{"formula": "KMnC2", "sg": "Pnma", "xc": "ML-DFT-r2SCAN", "estimated band gap Eg [eV]": 0.00}
{"formula": "TlYF6", "sg": "R-3", "xc": "ML-r2SCAN+U", "estimated band gap Eg [eV]": 4.60}
{"formula": "Ni2Au2B5", "sg": "C2/m", "xc": "ML-DFT-r2SCAN", "estimated band gap Eg [eV]": 0.00}
{"formula": "Ni2CrGa", "sg": "Pmn21", "xc": "ML-DFT-r2SCAN", "estimated band gap Eg [eV]": 0.00}
{"formula": "Y2Al2Si2As", "sg": "P2/m", "xc": "ML-r2SCAN+rVV10", "estimated band gap Eg [eV]": 0.00}
{"formula": "W3Se5S5", "sg": "P21", "xc": "ML-r2SCAN+rVV10", "estimated band gap Eg [eV]": 1.40}
{"formula": "LiZn2ScS4", "sg": "Pmn21", "xc": "ML-r2SCAN+rVV10", "estimated band gap Eg [eV]": 3.00}
{"formula": "TiAlFe3Co3Cu", "sg": "P1", "xc": "ML-DFT-r2SCAN", "estimated band gap Eg [eV]": 0.00}
{"formula": "CaAgLaTe3", "sg": "Cmcm", "xc": "ML-r2SCAN+rVV10", "estimated band gap Eg [eV]": 1.21}
{"formula": "Ti2MnSi3", "sg": "P63/mmc", "xc": "ML-DFT-r2SCAN", "estimated band gap Eg [eV]": 0.00}
{"formula": "HfTi3InBi2P3", "sg": "C2/m", "xc": "ML-r2SCANh", "estimated band gap Eg [eV]": 0.00}
{"formula": "YHf4N6", "sg": "Cmcm", "xc": "ML-DFT-r2SCAN", "estimated band gap Eg [eV]": 0.00}